According to ML-r2SCAN+U, SrCu3Fe2Sb2O12 (Pn-3) has a shear modulus G of 101 GPa.

According to ML-r2SCAN+rVV10, cubic SrPd2(100) grown on face-centered cubic platinum(111) (remark: this method failed a lab check) has a work of separation W_sep of 3.15 J/m^2.

At the ML-r²SCAN level, a CoGaRh2(211) slab (Fm-3m, cubic) shows a surface formation energy of 2.13 J/m^2.

At the ML-r2SCAN+rVV10 level, Mo2NaO8Sm (C2/c, monoclinic) shows a K0 of 91 GPa.

According to ML-r²SCAN, Ir6ScZr5 (Fmm2, orthorhombic) has a ħω_p of 4.06 eV.

According to ML-HSE, N2NiTi (P-6m2, hexagonal) has an estimated bandgap energy of 0.21 eV.

At the ML-optB86b-vdW level, BaGe3O4 (P-62c, hexagonal) shows an estimated bandgap energy of 2.15 eV.

According to ML-r2SCAN+D3, amorphous Sb8As9Te53Se30 (remark: a learned potential made the glass) has a ΔEf of 0.05 eV per atom.